Estimated by a model fitted to DFT

| Formula | Functional | Remark | Work of separation (WoS) [J m⁻²] |
|---|---|---|---|
| film of IrGe(001) [Pnma] on TiB2(10-11) [P6/mmm] | ML-estimated r²SCAN+rVV10 | - | 3.2 |
| P-62m Pd2Ge(11-21) on R3m NiS(10-11) | ML-estimated r²SCAN+rVV10 | - | 1.8 |
| Pa-3 PdAs2(110) on R-3m Ca2PI(10-14) | ML-estimated r²SCAN+rVV10 | this method failed a lab check: work of separation | 0.8 |
| film of La2O2S(01-11) [P-3m1] on Mg2Sn(110) [Fm-3m] | ML-estimated r²SCAN+rVV10 | - | 0.8 |
| film of NbN(100) [Fm-3m] on CaCN2(01-12) [R-3m] | ML-estimated r²SCAN+rVV10 | this method failed a lab check: work of separation | 1 |
| film of ScSe(100) [Fm-3m] on Cd(0001) [P63/mmc] | ML-estimated r²SCAN+rVV10 | - | 0.7 |
| film of Zr5Al3C(10-10) [P63/mcm] on ScSi(010) [Cmcm] | ML-estimated r²SCAN+rVV10 | - | 2.1 |
| film of Dy2O3(110) [Ia-3] on Sr2B2O5(001) [P21/c] | ML-estimated r²SCAN+rVV10 | - | 2 |
| film of TaC(100) [Fm-3m] on BiF3(010) [Pnma] | ML-estimated r²SCAN+rVV10 | this method failed a lab check: work of separation | 0.9 |
| film of Sn(100) [I41/amd] on Ag3Sn(100) [Pmmn] | ML-estimated r²SCAN+rVV10 | - | 1.3 |
| P63/mmc Zn(0001) on F-43m ScNiBi(110) | ML-estimated r²SCAN+rVV10 | this method failed a lab check: work of separation | 1.5 |
| film of Pt2Si3(0001) [P63/mmc] on W2C(101) [Pbcn] | ML-estimated r²SCAN+rVV10 | - | 4.1 |
| Pnnm PtGe2(110) on F-43m ZnTe(111)B | ML-estimated r²SCAN+rVV10 | this method failed a lab check: work of separation | 0.7 |
| film of BaMg2As2(10-11) [P-3m1] on PbSe(100) [Fm-3m] | ML-estimated r²SCAN+rVV10 | - | 0.8 |
| film of ZrSi2(001) [Cmcm] on La(111) [Fm-3m] | ML-estimated r²SCAN+rVV10 | - | 2.6 |
| film of RbLuO2(0001) [R-3m] on CsCl(110) [Pm-3m] | ML-estimated r²SCAN+rVV10 | - | 0.2 |